Estimates for ideal, clean interfaces

Fm-3m Co2FeSi(100) on Cmc21 Bi2GeO5(110)
functional: surrogate r2SCAN+rVV10
remark: this method failed a lab check: work of separation
work of separation (WoS): 1.9 J m⁻²

R-3m RbSmS2(10-11) on P-3m1 CaMg2As2(10-11)
functional: surrogate r2SCAN+rVV10
work of separation (WoS): 0.7 J m⁻²

Ti(0001)/Ca-terminated orthorhombic perovskite-type CaSnO3(010)
functional: surrogate r2SCAN+rVV10
remark: this method failed a lab check: a work of adhesion's change between two substrates
interfacial cleavage energy: 2.1 J m⁻²

LuPO4(110) [I4_1/amd] grown on K2MgH4(001) [I4/mmm]
functional: surrogate r2SCAN+rVV10
work of separation (WoS): 0.3 J m⁻²

Au(111)/rock salt-type KCl(110)
functional: surrogate r2SCAN+rVV10
remark: this method failed a lab check: a work of adhesion's change between two substrates
interfacial cleavage energy: 0.4 J m⁻²

CoGe2(111) [Cmce] grown on Zr3O(10-11) [R-3c]
functional: surrogate r2SCAN+rVV10
work of separation (WoS): 3.3 J m⁻²

Pt(001) on TiSi2(111) (C49 structure)
functional: surrogate r2SCAN+rVV10
remark: this method has passed no lab check, and failed one on pairs that react
interfacial cleavage energy: 4.6 J m⁻²

V(110)/B-terminated aluminium diboride-type YB2(0001)
functional: surrogate r2SCAN+rVV10
remark: this method has passed no lab check, and failed one on pairs that react
interfacial cleavage energy: 7 J m⁻²